Within ML-r2SCAN+rVV10, Mo(110) on Ni2Si(210) (Co2Si structure) is found to have a film–substrate separation of 1.93 Å.
Cu (001) on a LaScO3 (100) substrate was studied in ML-r2SCAN+rVV10, where its film–substrate separation equals 1.78 Å.
Within ML-r2SCAN+rVV10, La (001) on a TiSi-terminated Ti5Si3 (10−11) substrate is found to have a film–substrate separation of 1.80 Å.
Within ML-r2SCAN+rVV10, Zn (0001) on a tetragonal zirconia-structured HfO2 (101) substrate is found to have a film–substrate separation of 2.43 Å.
Within ML-r2SCAN+rVV10, NiAl (110) on a Pd2Si (10−11) substrate is found to have a film–substrate separation of 1.74 Å.
TiN (001) on a B2O3 (01−11) substrate was studied in ML-r2SCAN+rVV10, where its film–substrate separation equals 2.42 Å.
CuAu(101) on TaN(110) (rock salt structure) was studied in ML-r2SCAN+rVV10, where its film–substrate separation equals 2.13 Å.
Within ML-r2SCAN+rVV10, Cu3Au (111) on a LiCl (110) substrate is found to have a film–substrate separation of 2.60 Å.
Sn (100) on a CuAlO2 (01−12) substrate was studied in ML-r2SCAN+rVV10, where its film–substrate separation equals 2.59 Å.
Within ML-r2SCAN+rVV10, TiAl (101) on a CdF2 (111) substrate is found to have a film–substrate separation of 1.34 Å.
Within ML-r2SCAN+rVV10, Pt(001) on TaC(110) (rock salt structure) is found to have a film–substrate separation of 1.96 Å.
Cu3Au (111) on a CaZrO3 (001) substrate was studied in ML-r2SCAN+rVV10, where its film–substrate separation equals 2.00 Å.
La(001) on Zr-ended ZrB2(0001) (aluminium diboride structure) was studied in ML-r2SCAN+rVV10, where its film–substrate separation equals 3.02 Å.
Within ML-r2SCAN+rVV10, Ru (0001) on a NbN (110) substrate is found to have a film–substrate separation of 2.04 Å.
Pd (111) on a RuB2 (110) substrate was studied in ML-r2SCAN+rVV10, where its film–substrate separation equals 1.79 Å.
NiAl (110) on a MoO3 (100) substrate was studied in ML-r2SCAN+rVV10, where its film–substrate separation equals 1.48 Å.
Within ML-r2SCAN+rVV10, Bi (0001) on a RuO2 (110) substrate is found to have a film–substrate separation of 1.47 Å.
Ir (111) on a MgTiO3 (10−14) substrate was studied in ML-r2SCAN+rVV10, where its film–substrate separation equals 1.86 Å.
Within ML-r2SCAN+rVV10, Sn (100) on an IrO2 (110) substrate is found to have a film–substrate separation of 1.51 Å.
Within ML-r2SCAN+rVV10, Rh (111) on a Ti-terminated Ti5Si3 (10−11) substrate is found to have a film–substrate separation of 1.41 Å.
Within ML-r2SCAN+rVV10, La (111) on a RuB2 (110) substrate is found to have a film–substrate separation of 2.02 Å.
AgMg (110) on a ZnO (10−10) substrate was studied in ML-r2SCAN+rVV10, where its film–substrate separation equals 1.97 Å.
Ir(001) on Pt2Si(101) (ThH2 structure) was studied in ML-r2SCAN+rVV10, where its film–substrate separation equals 1.94 Å.
Within ML-r2SCAN+rVV10, Zn (0001) on a Mo2N (101) substrate is found to have a film–substrate separation of 1.77 Å.
NiAl(110) on Mo2N(100) (anti-anatase structure) was studied in ML-r2SCAN+rVV10, where its film–substrate separation equals 2.19 Å.
Rh(111) on Co-ended CoSi(111) (FeSi structure) was studied in ML-r2SCAN+rVV10, where its film–substrate separation equals 1.54 Å.
Within ML-r2SCAN+rVV10, Sn(100) on LiF(110) (rock salt structure) is found to have a film–substrate separation of 3.01 Å.
Ru (0001) on a W2C (111) substrate was studied in ML-r2SCAN+rVV10, where its film–substrate separation equals 1.70 Å.
Within ML-r2SCAN+rVV10, Sb (0001) on a Ti-terminated Ti3AlC2 (0001) substrate is found to have a film–substrate separation of 2.35 Å.
Within ML-r2SCAN+rVV10, K (110) on a tetragonal zirconia-structured ZrO2 (101) substrate is found to have a film–substrate separation of 2.29 Å.
Zr(0001) on Nb2C(01−11) (anti-CdI2 structure) was studied in ML-r2SCAN+rVV10, where its film–substrate separation equals 2.22 Å.
Within ML-r2SCAN+rVV10, Al(001) on Ti2N(101) (anti-rutile structure) is found to have a film–substrate separation of 1.65 Å.